Machine-learning estimates for possibly hypothetical materials (not simulated directly).

## non-crystalline Si–Ge–Mg–O (22 at.% Si, 8.4 at.% Ge, 4.5 at.% Mg and 65.2 at.% O)
ML-r2SCAN results
remark: a learned potential made the glass
static relative permittivity: 5.05

## non-crystalline Sn–Zn–Al–O (25.4 at.% Sn, 6.5 at.% Zn, 4.3 at.% Al and 63.8 at.% O)
ML-r2SCAN results
remark: a learned potential made the glass
static relative permittivity: 14.1